Machine-learning estimates for materials that may not exist (not simulated directly):

Calculations on Tl in Ta at 400 K with ML-r²SCAN yield a free energy of segregation to grain boundaries of -0.56 eV.

With ML-r²SCAN, we obtain for the Mo(Ba) alloy at 550 K a free energy of segregation to grain boundaries of -2.55 eV.

With ML-r²SCAN, we obtain for the Al(Ga) alloy at 500 K a free energy of segregation to grain boundaries of -0.24 eV.

Calculations on the Ir(Ni) alloy at 600 K with ML-r²SCAN yield a free energy of segregation to grain boundaries of -0.22 eV.

With ML-r²SCAN, we obtain for the Pt(Ga) alloy at 450 K a free energy of segregation to grain boundaries of -0.12 eV.

With ML-r²SCAN, we obtain for the Cu(Rh) alloy at 900 K a free energy of segregation to grain boundaries of -0.13 eV.

Calculations on the Ni(F) alloy at 550 K with ML-r²SCAN yield a free energy of segregation to grain boundaries of -1.46 eV.

With ML-r²SCAN, we obtain for the Al(Nb) alloy at 900 K a free energy of segregation to grain boundaries of -0.36 eV.

Calculations on the Cu(Ge) alloy at 800 K with ML-r²SCAN yield a free energy of segregation to grain boundaries of -0.38 eV.

Calculations on the Rh(Mn) alloy at 550 K with ML-r²SCAN yield a free energy of segregation to grain boundaries of -0.13 eV.

With ML-r²SCAN, we obtain for the Cu(P) alloy at 750 K a free energy of segregation to grain boundaries of -0.84 eV.

With ML-r²SCAN, we obtain for the Mo(K) alloy at 600 K a free energy of segregation to grain boundaries of -2.28 eV.

Calculations on the Ir(N) alloy at 550 K with ML-r²SCAN yield a free energy of segregation to grain boundaries of -1.19 eV.

Calculations on Pt in Al at 800 K with ML-r²SCAN yield a free energy of segregation to grain boundaries of -0.56 eV.

With ML-r²SCAN, we obtain for S in Ru at 600 K a free energy of segregation to grain boundaries of -1.67 eV.

Calculations on Y in Ag at 650 K with ML-r²SCAN yield a free energy of segregation to grain boundaries of -0.39 eV.

Calculations on the Al(Se) alloy at 900 K with ML-r²SCAN yield a free energy of segregation to grain boundaries of -0.87 eV.

Calculations on the Cu(Mn) alloy at 450 K with ML-r²SCAN yield a free energy of segregation to grain boundaries of -0.24 eV.

With ML-r²SCAN, we obtain for the Pt(Os) alloy at 600 K a free energy of segregation to grain boundaries of 0.01 eV.

Calculations on Rh in Cu at 650 K with ML-r²SCAN yield a free energy of segregation to grain boundaries of -0.13 eV.

With ML-r²SCAN, we obtain for Hg in W at 400 K a free energy of segregation to grain boundaries of -1.79 eV.

With ML-r²SCAN, we obtain for the Pt(Zn) alloy at 600 K a free energy of segregation to grain boundaries of 0.01 eV.

Calculations on the Pt(Y) alloy at 500 K with ML-r²SCAN yield a free energy of segregation to grain boundaries of -0.75 eV.

With ML-r²SCAN, we obtain for the Au(Cu) alloy at 800 K a free energy of segregation to grain boundaries of -0.16 eV.